Compound	Theory	Remark	Result
Si21.5Y12.8Al5.6O39.1N21 glass	ML-DFT-HSE06	a learned potential made the glass	predicted gap with tail states 4.44 eV
titanium-gallium-silicon-sulfur glass (45 at.% Ti, 8 at.% Ga, 8 at.% Si and 39 at.% S)	ML-r2SCAN+D3	a learned potential made the glass	predicted gap without tail states 2.34 eV